The numbers that follow are not calculations or measurements: all are machine-learned estimates of what the specified method would give. Some random noise has been added.

For the interstitial detachment energy (cost of moving the added interstitial far from the cluster, all species neutral) for a single nickel interstitial trapped by a complex of one vacancy and four Mg on adjoining lattice sites in α-germanium, the ML-estimated HSE06 value is 1.6 eV.
In this work, the pairing energy for neutral defects (isolated defects minus complex) for a pair made of a substitutional iron impurity at the silicon site and a silicon-site vacancy in zinc-blende Si₀.₅Ge₀.₅ (F-43m, cubic, ordered alloy) at the ML-estimated HSE06 level is 0.5 eV.
Using ML-estimated HSE06, we find that the total association energy (energy released when the vacancy and all dopants come together, all species neutral) for the SeB3V cluster in diamond-cubic Ge is 2.65 eV.
Result for the Si-H pair (Si(Ge)–H(i)) in germanium, ML-estimated HSE06 level, binding energy (positive if they attract) (between neutral defects): 0.14 eV.
Result for the Sc_Si–Br_Si complex in zinc-blende GeSi (an ordered alloy), ML-estimated HSE06 level, pairing energy for neutral defects (> 0 is attractive): about 1.7 eV.
For an extra cobalt atom between lattice sites held at a single ZnV defect in diamond-cubic Ge (Fd-3m), ML-estimated HSE06 gives the trapping energy (energy released when the neutral cluster binds one more neutral interstitial) as 2.6 eV.
ML-estimated HSE06 | a Li$_{Si}$-Na$_{i}$ pair in Si | binding energy (positive if they attract) (between neutral defects) | about 1.9 eV
The ML-estimated HSE06 number for the E_bind (> 0 is attractive) for neutral defects of a pair made of the Nb interstitial and C on a lattice site (Nb_i–C_Ge) in diamond-cubic Ge is 1.4 eV.
As for the complex formed when an extra iron atom between lattice sites joins a dopant-vacancy complex of composition Sb4V in diamond cubic Si (remark: all defects neutral), the binding energy of the added interstitial with ML-estimated HSE06 comes out at 1.3 eV.
The ML-estimated HSE06 binding energy E_b (neutral pair from neutral constituents, positive if bound) for a complex of a Cu interstitial defect and a Sc interstitial defect (Cu(i)–Sc(i)) in zinc-blende Si0.5Ge0.5 (atomically ordered alloy) is 1.2 eV.
For the interstitial binding energy (relative to the existing neutral cluster and a distant neutral interstitial, positive if bound) of the defect in diamond-cubic germanium (Fd-3m, #227) made by adding interstitial hafnium to the In2V complex, ML-estimated HSE06 yields 2.3 eV.
The value we adopt for the ML-estimated HSE06 trapping energy (energy released when the neutral cluster binds one more neutral interstitial) of an interstitial hydrogen atom held at a complex of one vacancy and two Te on adjoining lattice sites in diamond-cubic Ge (Fd-3m, no. 227) is 2.0 eV.
For Al on Si's site next to Mn on Si's site in zinc-blende SiGe (F-43m, an ordered alloy), the binding energy (positive if they attract) (between neutral defects) at the ML-estimated HSE06 level of theory is 0.8 eV.
Property: association energy for neutral defects (energy cost of separating the pair); system: substitutional Ti adjacent to substitutional Br (Ti_Ge–Br_Ge) in α-germanium; ML-estimated HSE06 value: 2.19 eV.
In ML-estimated HSE06, the binding energy of the complex (energy cost of separating the pair) for neutral pair from neutral constituents associated with the oxygen–phosphorus complex (O_Si–P_Ge) in zinc-blende Si0.5Ge0.5 (alloy with ordered site occupancy) is about 1.18 eV.
For a system consisting of an Au–O defect pair (Au(Si)–O(i)) in zinc-blende SiGe (F-43m, ordered alloy), the ML-estimated HSE06 binding energy of the complex (neutral defects, > 0 is attractive) is 0.8 eV.
The trap binding energy (last interstitial only, all species neutral, positive if trapped) that ML-estimated HSE06 assigns to the dopant-decorated vacancy C4V in germanium (Ge) with the sulfur interstitial attached is 3.2 eV.
